Estimates for ideal, clean interfaces

Within ML-r²SCAN+rVV10, D03 Fe$_3$Al(110) deposited on cubic BaO(100) (remark: this method failed a lab check: work of separation) is found to have a work of separation W$_{sep}$ of 1.32 J/m². Within ML-r²SCAN+rVV10, tetragonal Pd$_4$S(100) deposited on tetragonal SnO(001) (remark: this method failed a lab check: work of separation) is found to have a work of separation W$_{sep}$ of 2.02 J/m². C15 NdMg$_2$(111) deposited on C15 YPt$_2$(111) was studied in ML-r²SCAN+rVV10, where its work of separation W$_{sep}$ equals 3.1 J/m². F-43m AgI(110) on I41/amd TiO2(112) was studied in ML-r²SCAN+rVV10, where its work of separation W$_{sep}$ equals 0.27 J/m². orthorhombic BaSi$_2$O$_5$(100) deposited on hexagonal WSe$_2$(0001) was studied in ML-r²SCAN+rVV10, where its work of separation W$_{sep}$ equals 0.26 J/m². Within ML-r²SCAN+rVV10, TiSi$_2$(010) [Fddd] deposited on spinel ZnCr$_2$O$_4$(100) (remark: this method failed a lab check: work of separation) is found to have a work of separation W$_{sep}$ of 2.26 J/m². rhombohedral YOF(0001) deposited on tetragonal ZnF$_2$(110) was studied in ML-r²SCAN+rVV10, where its work of separation W$_{sep}$ equals 0.54 J/m². Within ML-r²SCAN+rVV10, orthorhombic Zr$_3$AlN(001) deposited on orthorhombic VB(010) is found to have a work of separation W$_{sep}$ of 4.13 J/m². Within ML-r²SCAN+rVV10, cubic V$_3$Si(100) deposited on rock-salt NaI(110) (remark: this method failed a lab check: work of separation) is found to have a work of separation W$_{sep}$ of 0.77 J/m². Fm-3m Li2Te(110) on F-43m YPtSb(110) was studied in ML-r²SCAN+rVV10, where its work of separation W$_{sep}$ equals 1.11 J/m². orthorhombic HfSi$_2$(021) deposited on fcc Al(111) was studied in ML-r²SCAN+rVV10, where its work of separation W$_{sep}$ equals 2 J/m². Within ML-r²SCAN+rVV10, tetragonal Na$_2$HgO$_2$(001) deposited on cubic Si(100) is found to have a work of separation W$_{sep}$ of 0.85 J/m². Within ML-r²SCAN+rVV10, orthorhombic BiInO$_3$(010) deposited on cubic ZnGa$_2$O$_4$(110) is found to have a work of separation W$_{sep}$ of 2.23 J/m². Within ML-r²SCAN+rVV10, cubic Yb(111) deposited on L12 CuAu$_3$(111) is found to have a work of separation W$_{sep}$ of 2.83 J/m². Within ML-r²SCAN+rVV10, bcc Mo(110) deposited on monoclinic GaTe(20$\bar{1}$) (remark: this method failed a lab check: work of separation) is found to have a work of separation W$_{sep}$ of 1.3 J/m². P-3m1 CaI2(0001) on P63mc MgTe(10-10) was studied in ML-r²SCAN+rVV10, where its work of separation W$_{sep}$ equals 0.18 J/m². fcc Pd(110) deposited on orthorhombic HfGeTe$_4$(010) was studied in ML-r²SCAN+rVV10 (remark: this method failed a lab check: work of separation), where its work of separation W$_{sep}$ equals 1.9 J/m². Within ML-r²SCAN+rVV10, orthorhombic SrSi$_6$N$_8$(100) deposited on marcasite-type OsSb$_2$(101) is found to have a work of separation W$_{sep}$ of 1.79 J/m². Within ML-r²SCAN+rVV10, hexagonal LaCu$_2$(0001) deposited on bcc Mo(110) is found to have a work of separation W$_{sep}$ of 3.66 J/m². Within ML-r²SCAN+rVV10, hexagonal TiB$_2$(0001) deposited on cubic Si(100) (remark: this method failed a lab check: work of separation) is found to have a work of separation W$_{sep}$ of 4.1 J/m². fcc Au(111) deposited on hexagonal ZnO(11$\bar{2}$0) was studied in ML-r²SCAN+rVV10 (remark: this method failed a lab check: work of separation), where its work of separation W$_{sep}$ equals 1.12 J/m². cubic SrMg(100) deposited on monoclinic Pt$_6$Si$_5$(001) was studied in ML-r²SCAN+rVV10, where its work of separation W$_{sep}$ equals 3 J/m². a Pb(001) coating on La$_2$SiO$_5$($\bar{1}$01) (X1 oxyorthosilicate structure) was studied in ML-r²SCAN+rVV10 (remark: this method failed a lab check: a work of adhesion's change between two substrates), where its work of separation W$_{sep}$ equals 0.43 J/m². an Au(111) coating on B-terminated AlB$_2$(0001) (aluminium diboride structure) was studied in ML-r²SCAN+rVV10 (remark: this method has passed no lab check, and failed one on pairs that react), where its work of separation W$_{sep}$ equals 2.09 J/m².